WSr₇Si₁₆ (#139) was studied in ML-r²SCAN, where its formation energy equals -0.26 eV per atom.
Al₄₁Ta₃₈B₂₁ glass was studied in ML-r²SCAN (remark: a learned potential made the glass), where its density equals 9.27 g/cm³.
The (401̄) surface plane of Pd₈MgP₂ (#12) was studied in ML-r²SCAN, where its surface energy equals 1.35 J/m².
Within ML-r²SCAN with hybrid band edges, amorphous Ga0.5Si0.5O1.07N0.46 on Si (remark: a learned potential made the glass; this method failed a lab check) is found to have an electron barrier of 0.73 eV.
The (102̄) surface plane of GaBiCa₂O₆ (#14) was studied in ML-r²SCAN, where its ionization energy equals 5.37 eV.
ScVFe₂O₆ (#148) was studied in ML-r²SCAN+U, where its bulk modulus equals 203 GPa.
Within ML-r²SCAN, ZnNa₂Nb₂Zr₃ (#123) is found to have a formation energy of 0.06 eV per atom.
Within an ML model of the study of a defect (r²SCAN, against HSE06's band edges), hydrogen in an interstitial position in AlGa₃O₆ (#8) (remark: further charges may be stable) is found to have a defect's formation energy in mid-gap, under the growth that favours it of 0.15 eV.
Ga₂ZnMg₆ (#12) was studied in ML-r²SCAN, where its bulk modulus equals 48.5 GPa.
Al0.1875Ga0.8125As0.75P0.25/Si0.96875Ge0.03125 on Si0.28125Ge0.71875(110) was studied in ML-HSE06 with spin–orbit coupling (remark: this method failed a lab check), where its hole barrier from the first layer into the second equals -0.07 eV.
Within ML-r²SCAN, a neutral vacancy on the tin sublattice in CuAl2-type Sn₂Fe (under tin-rich conditions) is found to have a formation energy of 1.18 eV.
Within ML-r²SCAN, the (241̄) surface plane of Al₃Hf₄ (#15) is found to have a work function of 4.01 eV.
Within ML-r²SCAN, Ga₅₈W₁₅Al₂₇ glass (remark: a learned potential made the glass; the modulus is about 15% above a fully relaxed glass's) is found to have a Young's modulus of 106 GPa.
Within ML-r²SCAN, amorphous Sr62Si23La15 oxide (remark: a learned potential made the glass) is found to have a formation energy of -3.18 eV/atom.
Within ML-r²SCAN, CdNaCs₂H₅ (#140) is found to have a hole mass of 1.12 m_e.
Within ML-r²SCAN+rVV10, Pb (001) bonded to FeB-structured TiSi (001) (remark: this method failed a lab check) is found to have a work of separation of 1.25 J/m².
Within an ML model of a dielectric-dependent hybrid with spin–orbit coupling, the β-Ga₀.₇₅Al₁.₂₅O₃/β-Ga₀.₅Al₁.₅O₃ heterojunction, coherently strained to (010)-oriented β-Ga₂O₃ (remark: this method failed a lab check) is found to have an electron barrier from the first layer into the second of 0.18 eV.
Within ML-r²SCAN+rVV10, a neutral vacancy on the niobium sublattice in Nb₂ZrCl₆ (#2) (under niobium-rich conditions) is found to have a formation energy of 2.45 eV.
Within ML-r²SCAN, the Ru₂B₃–GaP (001) interface is found to have an interface energy of 1.28 J/m².
Within ML-r²SCAN, Ta₂V₂C₃ (#63) is found to have a bulk modulus of 272 GPa.
Cd₃NaSbO₆ (#167) was studied in ML-r²SCAN, where its electron effective mass equals 0.248 electron masses.
Within ML-r²SCAN+rVV10, HfNbS₄ (2L) (remark: this method failed a lab check) is found to have a work of separation of 0.325 J/m².
Ti₂Ca₂O₅Br₂ (#139) was studied in ML-HSE06, where its predicted band gap equals 3.27 eV.
Within ML-HSE06 with spin–orbit coupling, InAs0.9375Sb0.0625/In0.3125Ga0.6875Sb on InAs(110) (remark: this method failed a lab check) is found to have an electron barrier from the first layer into the second of 0.86 eV.
K₅O₂Br₃ (#33) was studied in ML-r²SCAN, without spin-orbit coupling, where its electron effective mass equals 0.56 electron masses.
W₇₆Ni₁₉Pt₅ glass was studied in ML-r²SCAN (remark: a learned potential made the glass), where its density equals 16.65 g/cm³.
the amorphous P₀.₇Si₀.₃O₂.₃₅/GaN insulator-semiconductor interface was studied in ML-r²SCAN with hybrid band edges (remark: a learned potential made the glass; this method failed a lab check), where its electron barrier equals 4.69 eV.
the LaPd₃–Si (111) interface was studied in ML-r²SCAN with HSE06 band edges (remark: this method failed a lab check), where its electron barrier equals 0.58 eV.
Within ML-r²SCAN, the (101̄0) surface plane of Sr₄GeP₃PdPt₃ (#187) is found to have a work function of 3.29 eV.
Within an ML model of a learned potential, 31.6Ta₂O₅-35.5GeO₂-19.7TiO₂-13.2MgO glass (mol%) is found to have a density of 5.34 g/cm³.
Within ML-r²SCAN+rVV10, the (1̄32) surface plane of Ga₃BSb₄S₄ (#1) is found to have an ionization energy of 5.15 eV.
Within ML-HSE06, Si on Mg's site in AgMg2GaS4 (I-42m) (remark: further charges may be stable) is found to have a transition level above valence band (+1/0) of 2.13 eV.